Surrogate-model predictions

Compound; Theory; Remark; Result
Mo2C (101)/GaS (0001); surrogate r2SCAN+rVV10; this method failed a lab check: work of separation; separation work 1.1 J/m²
ZrRh3 (110)/GaAs (100); surrogate r2SCAN+rVV10; this method failed a lab check: work of separation; separation work 3.34 J/m²
TaAs (103)/Sb2Se3 (101); surrogate r2SCAN+rVV10; this method failed a lab check: work of separation; separation work 0.58 J/m²
R-3m KLaS2(0001) on P63/mmc Li3P(0001); surrogate r2SCAN+rVV10; -; separation work 0.59 J/m²
BeS (110)/ZnSiN2 (010); surrogate r2SCAN+rVV10; -; separation work 1.03 J/m²
Co2FeSi (111)/CaAg (010); surrogate r2SCAN+rVV10; -; separation work 2.53 J/m²
P-421c Pd4S(100) on P63/mmc TaS2(0001); surrogate r2SCAN+rVV10; -; separation work 1.6 J/m²
AgGaSe2 (101)/hexagonal CdS (10-10); surrogate r2SCAN+rVV10; -; separation work 0.44 J/m²
R-3c Ni3C(11-23) on P4/nmm ZrSiS(001); surrogate r2SCAN+rVV10; -; separation work 1.87 J/m²
P42/mnm TaO2(110) on Fm-3m Cu(110); surrogate r2SCAN+rVV10; -; separation work 1.29 J/m²
Fm-3m ZrC(100) on F-43m GaN(110); surrogate r2SCAN+rVV10; this method failed a lab check: work of separation; separation work 1.3 J/m²
TlBr (100)/Cs2TeBr6 (100); surrogate r2SCAN+rVV10; -; separation work 0.2 J/m²
Ca(111) on Ni2B(101) (CuAl2 structure); surrogate r2SCAN+rVV10; this method has passed no lab check, and failed one on pairs that react; ideal work of separation (W_sep) 2.89 J/m²
WSi2 (110)/HfSi (001); surrogate r2SCAN+rVV10; -; separation work 3.15 J/m²
Pd (111) coating on LaGaO3 (010); surrogate r2SCAN+rVV10; this method failed a lab check: a work of adhesion's change between two substrates; ideal work of separation (W_sep) 1.95 J/m²
Mg2PN3 (100)/monoclinic HfO2 (11-1); surrogate r2SCAN+rVV10; -; separation work 1.2 J/m²
TaB2 (0001)/SrAl4O7 (100); surrogate r2SCAN+rVV10; this method failed a lab check: work of separation; separation work 1.02 J/m²
ThRh3 (100)/LaP (100); surrogate r2SCAN+rVV10; this method failed a lab check: work of separation; separation work 3.96 J/m²
Hf (10-10)/Cs (100); surrogate r2SCAN+rVV10; -; separation work 0.84 J/m²
P4/mmm NbRu(110) on P63/mmc Mg(0001); surrogate r2SCAN+rVV10; -; separation work 2.74 J/m²
InSe (0001) (P63/mmc)/TaVO5 (100); surrogate r2SCAN+rVV10; -; separation work 0.15 J/m²
W(110) on MgCO3(10−14) (calcite structure); surrogate r2SCAN+rVV10; this method failed a lab check: a work of adhesion's change between two substrates; ideal work of separation (W_sep) 0.79 J/m²
Au (001) coating on Zr-terminated SrZrO3 (010); surrogate r2SCAN+rVV10; this method failed a lab check: a work of adhesion's change between two substrates; ideal work of separation (W_sep) 1 J/m²
V3Sb (100)/TaO2 (100); surrogate r2SCAN+rVV10; -; separation work 2.48 J/m²
Pbam Y4C5(100) on Pnma Nb2C(011); surrogate r2SCAN+rVV10; -; separation work 1.77 J/m²
AuSn (0001)/PmPo (100); surrogate r2SCAN+rVV10; -; separation work 1.44 J/m²
Na (100)/ThRh3 (100); surrogate r2SCAN+rVV10; -; separation work 1.8 J/m²
SrZnO2 (001)/Sr2NI (0001); surrogate r2SCAN+rVV10; -; separation work 0.31 J/m²
Pm-3m ZrRu(100) on Pmn21 Cu2HgSiSe4(010); surrogate r2SCAN+rVV10; this method failed a lab check: work of separation; separation work 2.54 J/m²
P6/mmm BaAg5(0001) on R-3m SrSn2As2(0001); surrogate r2SCAN+rVV10; -; separation work 0.93 J/m²
CsPbCl3 (110)/Si (110); surrogate r2SCAN+rVV10; -; separation work 0.72 J/m²
Cmcm TiSi2(001) on Pbam Y4C5(110); surrogate r2SCAN+rVV10; -; separation work 2.29 J/m²